Values estimated by a neural network for known or invented materials (not first-principles results):

ML-r2SCAN meta-GGA run on TaWN (space group P4/nmm), W and Ta on each other's sites, charge: 0 finished: antisite pair formation energy (nearby sites) = 1.38 eV
ML-r2SCAN meta-GGA run on SnAl11(312) (space group No. 141) finished: surface energy γ = 0.84 J/m²
ML-r²SCAN+rVV10 with HSE06 band edges run on V(110)/BeAl2O4(100) (olivine type) interface finished: electron barrier height = 4.19 eV
ML-r2SCAN meta-GGA run on Zr3CoZn3 (space group No. 12) finished: rigidity modulus = 40.0 GPa
ML-r²SCAN+U run on Ca6FeRh3O12 (space group R32) finished: estimated Eg = 1.42 eV
ML-r2SCAN meta-GGA run on interface between AuSn and GaN(0001) finished: interfacial energy σ = 1.30 J/m²
ML-r2SCAN meta-GGA run on interface between BeAu and AlN(10-10) finished: interfacial energy σ = 1.43 J/m²
ML-r2SCAN meta-GGA run on Zr6OC(01-12) (space group No. 155) finished: surface energy γ = 1.90 J/m²
ML-r2SCAN meta-GGA run on bcc Cr, dilute Ta dopant finished: solution energy relative to the elemental solute = 0.64 eV
ML-r²SCAN+rVV10 with HSE06 band edges run on 1L GeS supported on ZrN(100) (remark: this method failed a lab check) finished: electron barrier height = 0.38 eV
ML-r2SCAN meta-GGA run on CrN (space group F-43m), neutral Cr vacancy, Cr-rich finished: E_form = 2.71 eV
ML-r²SCAN+rVV10 with HSE06 band edges run on cubic ThN(111) on top of NaCl-type KH(110) (remark: this method failed a lab check) finished: electron barrier height = 0.72 eV
ML-r2SCAN meta-GGA run on Mg9In14TiS32(110) (space group No. 35) finished: ionization potential (IP) = 6.19 eV
ML-r²SCAN with HSE06 band edges run on interface between Ti2Pd3 and SiGe(110) (remark: this method failed a lab check) finished: electron barrier height = 0.68 eV
ML-r²SCAN+rVV10 with HSE06 band edges run on tetragonal Mn2Au(110) on top of anti-K2NiF4-type Ca4P2O(110) (remark: this method failed a lab check) finished: electron barrier height = 1.12 eV
ML-r²SCAN+rVV10 run on C2Br5 in bilayer form (remark: this method failed a lab check) finished: interlayer separation energy = 0.176 J/m²